According to ML-r2SCAN+U and HSE06, Ba2Li6O13 [#12] has an electronic contribution to the dielectric constant of 2.75.
At the ML-r2SCAN level, Ag2CaAlF7 [Imma] shows an electronic part of the relative permittivity at the r²SCAN level of 2.40.
According to ML-HSE06, Cu3NiO4 [#221] has an electronic contribution to the dielectric constant of 6.03.
At the ML-r2SCAN level, Na2O (disodium oxide) [#227] shows an electronic part of the relative permittivity at the r²SCAN level of 2.71.